Machine-learning estimates, not calculations

Compound	Case	Method	Migration barrier [eV]
ordered crystalline IGZO	silicon hopping between interstitial positions, q = 0	estimated r²SCAN	0.84
zinc-blende boron arsenide	molybdenum hopping between interstitial positions, q = 0	ML-HSE06	2.82
3C-silicon carbide	migration of the Ba_Si–V_Si pair, q = -2	estimated r²SCAN	4.29
zinc-blende gallium antimonide	nitrogen hopping between interstitial positions, q = +1	surrogate r²SCAN	0.8
polar orthorhombic hafnium oxide	cobalt hopping between interstitial positions, q = +2	ML-predicted HSE06	2.86
β-silicon nitride	migration of the C_N–V_N pair, q = +2	ML-estimated r²SCAN	4.13
rutile germanium dioxide	tungsten hopping between interstitial positions, q = +2	ML-r²SCAN	1.99
diamond-cubic germanium	migration of the Ru_Ge–V_Ge pair, q = +2	surrogate r²SCAN	1.73
rutile titanium dioxide	fluorine hopping between interstitial positions, q = -1	surrogate r²SCAN	0.5
zircon-type ZrSiO₄	migration of the S_O–V_O pair, q = +2	surrogate r²SCAN	2.34
zinc-blende ZnTe	migration of the W_Zn–V_Zn pair, q = 0	ML-estimated r²SCAN	1.79
α-quartz silica	migration of the P_O–V_O pair, q = +3	ML-predicted HSE06	3.45
rock-salt titanium nitride	migration of the Cr_N–V_N pair	ML-estimated r²SCAN	3.86
zinc-blende cadmium telluride	sulfur hopping between interstitial positions, q = +2	ML-r²SCAN	0.89
orthorhombic yttrium fluoride	nickel hopping between interstitial positions, q = +1	estimated r²SCAN	1.22
diamond-cubic silicon	migration of the Cd_Si–V_Si pair, q = 0	estimated r²SCAN	1.76